Estimates, from a fitted model

compound | ML-estimated tensile modulus [GPa]
TiAl12 | 110
Nb₀.₃₈Co₂.₆₂ | 230
Co₃.₉Fe₀.₁N | 200
IFe₃P | 75
Ta₂NiC | 280
Mo₁.₂₃Ru₀.₆Ti₀.₉₆V₀.₂₁ | 250
Cu₂Pt₃O₈ | 130
SiNbCN | 360
TaTiPdF₄ | 90
Na₀.₈O₁.₈₇Rb₀.₂ | 32
Pr2MnNi9 | 150
FeB₃W₃ | 490
Zr₀.₉₆Ni₂Sn₂.₀₄ | 130
Ag₃P | 71
Pd(MoO4)2 | 58
Zr₃Hf₂C₃As₂ | 280